Estimated by a model fitted to DFT

cubic diamond (carbon), silicon substitutional paired with a vanadium interstitial defect
functional: ML-HSE06
E_bind (> 0 is attractive) for Si_C× + vanadium_i•• ⇌ (Si_C–vanadium_i)••: 0.28 eV

diamond cubic silicon in Fd-3m, no. 227, palladium substitutional paired with a manganese interstitial defect
functional: ML-predicted HSE06
E_bind (> 0 is attractive) for Pd_Si× + Mn_i•• ⇌ (Pd_Si–Mn_i)••: 0.93 eV

zincblende boron arsenide in F-43m, no. 216, nickel interstitial migration, 1+ charge state
functional: surrogate r²SCAN
migration barrier: 1.23 eV

wurtzite aluminum nitride, carbon-for-nitrogen substitution paired with a cadmium-for-aluminum substitution
functional: surrogate HSE06
remark: shallow levels aren't counted
acceptor ionization energy (0/-): 1.43 eV

diamond-cubic germanium in Fd-3m, no. 227, fluorine interstitial defect paired with a sodium interstitial defect
functional: estimated HSE06
E_bind (> 0 is attractive) for F_i′ + Na_i• ⇌ (F_i–Na_i)×: 0.53 eV

wurtzite zinc oxide in P6_3mc, no. 186, beryllium-for-zinc substitution paired with a vacant zinc site
functional: ML-estimated HSE06
E_bind (> 0 is attractive) for Be_Zn× + Va_Zn′′ ⇌ (Be_Zn–Va_Zn)′′: 0.18 eV

rutile (titanium dioxide), aluminum-for-titanium substitution paired with a copper interstitial defect
functional: surrogate HSE06
E_bind (> 0 is attractive) for Al_Ti′ + Cu_i× ⇌ (Al_Ti–Cu_i)′: 0.26 eV

InGaZnO4 in P2/m, Ge on In's site next to Si on In's site, an ordered alloy
functional: ML-estimated HSE06
E_bind (> 0 is attractive) for neutral defects: -0.15 eV

HfZrO4 in Pc, W on Hf's site next to interstitial Na, an ordered alloy
functional: ML-predicted HSE06
E_bind (> 0 is attractive) for W_Hf′′′ + Na_i× ⇌ (W_Hf–Na_i)′′′: 1.19 eV

zinc-blende GaAs in F-43m, C on As's site next to Ta on Ga's site
functional: ML-HSE06
remark: shallow levels aren't counted
acceptor ionization energy (0/-): 1.24 eV

alpha-quartz germanium dioxide in P3_121, no. 152, copper-for-germanium substitution paired with a lithium-for-germanium substitution
functional: estimated HSE06
remark: shallow levels aren't counted
(2-/3-) charge transition level above the VBM: 4.17 eV

hafnium oxide (HfO2) in Pca2_1, no. 29, tungsten-for-hafnium substitution paired with a manganese interstitial defect
functional: surrogate HSE06
E_bind (> 0 is attractive) for W_Hf′ + Mn_i′ ⇌ (W_Hf–Mn_i)′′: 0.87 eV

A-type lanthanum oxide, arsenic-for-oxygen substitution paired with a carbon-for-oxygen substitution
functional: estimated HSE06
E_bind (> 0 is attractive) for As_O• + C_O•••• ⇌ (As_O–C_O)•••••: 2.65 eV

sinoite (disilicon dinitride oxide), chlorine-for-oxygen substitution paired with a lithium-for-silicon substitution
functional: ML-estimated HSE06
E_bind (> 0 is attractive) for Cl_O′ + Li_Si′′′ ⇌ (Cl_O–Li_Si)′′′′: -0.32 eV

4H-silicon carbide, selenium-for-silicon substitution paired with a vacant carbon site
functional: surrogate HSE06
remark: shallow levels aren't counted
(3+/2+) charge transition level above the VBM: 0.1 eV

Cu2O in Pn-3m, Si on Cu's site next to interstitial Mn
functional: estimated HSE06
remark: shallow levels aren't counted
(2+/+) charge transition level above the VBM: 0.41 eV

β-gallium oxide in C2/m, no. 12, lanthanum-for-gallium substitution paired with an yttrium-for-gallium substitution
functional: surrogate HSE06
E_bind (> 0 is attractive) for La_Ga× + Y_Ga× ⇌ (La_Ga–Y_Ga)×: 0.05 eV

molybdenite (molybdenum disulfide) in P6_3/mmc, no. 194, carbon-for-sulfur substitution paired with a lithium interstitial defect
functional: ML-predicted HSE06
E_bind (> 0 is attractive) for neutral defects: 1.63 eV

rhombohedral lanthanum aluminate, germanium-for-lanthanum substitution paired with a silicon-for-lanthanum substitution
functional: estimated HSE06
E_bind (> 0 is attractive) for neutral defects: 2.39 eV

quartz (silica) in P3_221, no. 154, potassium interstitial defect paired with a lithium interstitial defect
functional: surrogate HSE06
E_bind (> 0 is attractive) for EF at midgap: -1.02 eV

monoclinic zirconia, indium-for-zirconium substitution paired with a sulfur-for-oxygen substitution
functional: surrogate HSE06
remark: shallow levels aren't counted
(+/-) charge transition level above the VBM: 2.13 eV

SrTiO3 in I4/mcm, H migration by the interstitial mechanism, tetragonal, charge -1
functional: ML-predicted HSE06
migration barrier: 0.92 eV

bixbyite indium oxide in Ia-3, no. 206, calcium-for-indium substitution paired with a strontium-for-indium substitution
functional: ML-estimated HSE06
remark: shallow levels aren't counted
donor ionization energy (+/0): 1.96 eV

c-boron nitride, carbon-for-boron substitution paired with an yttrium-for-boron substitution
functional: ML-HSE06
E_bind (> 0 is attractive) for neutral defects: 0.81 eV